Machine-learned estimates follow: all values approximate what the named method would give, and none is a calculation or measurement. Some random noise has been added.

Q: What is the ML-estimated r²SCAN dopant segregation energy for a single zirconium interstitial at the interface of Si(111) with an overlayer of Rh (fcc) (remark: an idealized interface)? A: about -3.7 eV.
Within ML-estimated r²SCAN, the dopant segregation energy for an interface between CoSi2 (fluorite type) and Ge(111) containing one scandium atom in an interstitial position (remark: an idealized interface) comes to -2.20 eV.
The ML-estimated HSE functional places the binding energy (positive if they attract) (between neutral defects) for the (Al_i–V_In) defect complex in IGZO (InGaZnO4) (No. 10, ordered mixed crystal) at 8.76 eV.
The ML-estimated HSE prediction for the total binding energy (energy released on assembling the neutral cluster from isolated neutral defects) of a dopant-vacancy complex of composition Al2Si2V in diamond-cubic Ge (Fd-3m) is about 1.03 eV.
Our ML-estimated r2SCAN+rVV10 estimate of the impurity-modified work of separation for the interface between Au(001) and Li2SiO3(100) (lithium metasilicate type) containing boron at a dose of 4.0e14 cm^-2 (remark: this method failed a lab check: a work of adhesion's change between two substrates) is 0.7 J m-2.
The table lists the ML-estimated r²SCAN segregation energy per atom (most stable interface position minus a position inside the semiconductor) for the AuAl2 (fluorite type)/SiGe(100) interface with one tellurium atom in place of a host Si atom (remark: an idealized interface) as -2.46 eV.
